| Crystal | Space group | Method | Dielectric loss factor ε″ at 633 nm wavelength |
|---|---|---|---|
| CaGeAuSi2 | I-4m2 | ML-DFT-r2SCAN | 20 |
| BaIn4Zn2 | Cmmm | ML-DFT-r2SCAN | 23 |
| Y5ZnSb4 | I4/m | ML-DFT-r2SCAN | 11 |
| LuPd7Cu5 | Imm2 | ML-DFT-r2SCAN | 20 |
| NaCl-type ThGe | - | ML-DFT-r2SCAN | 14 |
| Mg3Cu6NiPd5 | P1 | ML-DFT-r2SCAN | 17 |
| Pa3Sb4 | I-43d | ML-DFT-r2SCAN | 20 |
| ScPd6Sn4 | P-6m2 | ML-DFT-r2SCAN | 18 |
| TcNbAs2S2 | Imm2 | ML-DFT-r2SCAN | 10 |
| TiRuZnMg | P4mm | ML-DFT-r2SCAN | 27 |
| W3Al2GeSb3 | C2 | ML-DFT-r2SCAN | 16 |
| Y4SiP2Se | I-4m2 | ML-DFT-r2SCAN | 9 |
| Ti3Ni2 | I4/mmm | ML-DFT-r2SCAN | 18 |
| Ba2Ir3InBi4 | P-4m2 | ML-DFT-r2SCAN | 14 |
| ordered YAl0.5Ga0.5As | P6/mmm | ML-DFT-r2SCAN | 13 |
| Ag3Ge3In | P63/m | ML-DFT-r2SCAN | 28 |
| Hf2ZnCu | P4/mmm | ML-DFT-r2SCAN | 20 |
| YGeRh | Imma | ML-DFT-r2SCAN | 17 |
| ZrIrGa | Pnma | ML-DFT-r2SCAN | 18 |
| HoFe2B2 | C2/c | ML-DFT-r2SCAN | 20 |
| Ca10Sn3Sb3 | P-62m | ML-DFT-r2SCAN | 12 |
| Sc3Al9FeAg2 | Pm-3m | ML-DFT-r2SCAN | 24 |
| CaY2Ir2 | I4/mmm | ML-DFT-r2SCAN | 16 |
| Sc2IrAl8 | P4/mmm | ML-DFT-r2SCAN | 25 |
| Zn2CoSn | Fm-3m | ML-DFT-r2SCAN | 31 |
| Mg5In5Ga2Pd8 | C2/m | ML-DFT-r2SCAN | 13 |
| YLa2Ba | R3m | ML-DFT-r2SCAN | 19 |
| Sm2YAg2Au | Cmc2_1 | ML-DFT-r2SCAN | 13 |
| ordered Ba0.5Sr0.5Al0.25Ga0.75Sn | P-3m1 | ML-DFT-r2SCAN | 18 |
| Ag6Zn | P4/mmm | ML-DFT-r2SCAN | 2 |
| ScPtAu2Zn2 | P-3m1 | ML-DFT-r2SCAN | 15 |
| TaIr4Al3 | P4/mmm | ML-DFT-r2SCAN | 16 |